# A fitted model's guesses for possibly hypothetical materials (not calculations)

* CoAuZn₆(001) surface (No. 123): ML-r2SCAN surface energy 1.13 J/m²
* ordered Cd₀.₅Hg₀.₅In₂Se₂S₂(210) surface (No. 216): ML-r2SCAN+rVV10 surface energy 0.55 J/m²